Estimated by a model fitted to DFT

{"compound": "P4/mbm Hf3Ge2(100) on Pm-3m HfRu(110)", "method": "surrogate r2SCAN+rVV10", "ideal work of separation (W_sep) [J/m2]": 3.44}
{"compound": "Mn2Au(001) [I4/mmm] on top of BaO2(001) [I4/mmm]", "method": "surrogate r2SCAN+rVV10", "remark": "this method failed a lab check: work of separation", "ideal work of separation (W_sep) [J/m2]": 3.45}
{"compound": "NbRh3(100) [Pm-3m] on top of Mo3Ga(110) [Pm-3n]", "method": "surrogate r2SCAN+rVV10", "ideal work of separation (W_sep) [J/m2]": 5.12}
{"compound": "P63/mmc AuSn(10-10) on Pmmn Cu3Sn(021)", "method": "surrogate r2SCAN+rVV10", "ideal work of separation (W_sep) [J/m2]": 1.77}